The numbers that follow are not calculations or measurements: all are machine-learned estimates of what the specified method would give. Some random noise has been added.

Evaluating the Eb for neutral pair from neutral constituents (positive = bound) for a silver interstitial defect complexed with a ruthenium substitutional in diamond cubic silicon (Fd-3m) with ML-HSE06 gives 1.9 eV.
For a N dopant on a Si site neighboring an interstitial Cu atom in zinc-blende SiGe (ordered alloy structure), the binding energy (positive if they attract) (between neutral defects) at the ML-HSE06 level of theory is 1.1 eV.
What does ML-HSE06 give for the E_bind (energy cost of separating the pair) for neutral pair from neutral constituents of a pair made of a substitutional manganese dopant and an interstitial manganese atom (Mn_Si–Mn_i) in diamond cubic silicon (#227)? 2.6 eV.
The short answer is that the ML-HSE06 E<sub>b</sub> for neutral defects (positive means attraction) for Se replacing Ge neighboring Ga replacing Si in zinc-blende Si<sub>0.5</sub>Ge<sub>0.5</sub> (#216, ordered alloy) is about 1.79 eV.
